Calculated results with some random noise added

{"compound": "α-quartz SiO₂", "space_group": "P3₂21, no. 154", "system": "N_O-N_O associate", "method": "approximate HSE06", "remark": "the host may rearrange around N_O–N_O(0); N_O–N_O(0) may not be converged", "binding energy (positive if they attract) (between neutral defects) [eV]": 1.07}
{"compound": "Si-I", "system": "Zn_Si-Ga_Si associate", "method": "approximate HSE06", "binding energy (positive if they attract) (Ga_Si(-1) + Zn_Si(0) → Ga_Si–Zn_Si(-1)) [eV]": 0.88}
{"compound": "rhombohedral LiTaO₃", "space_group": "R3c, no. 161", "system": "interstitial Ni diffusion, q=+2, unpaired electrons: 2", "method": "approximate r2SCAN", "migration barrier (within the (0 0 1) plane) [eV]": 1.73}
{"compound": "α-quartz GeO₂", "space_group": "P3₁21, no. 152", "system": "N_O-F_O associate", "method": "approximate HSE06", "remark": "F_O–N_O(0) has rearranged away from the named sites", "binding energy (positive if they attract) (Fermi level at the conduction band's bottom) [eV]": 0.44}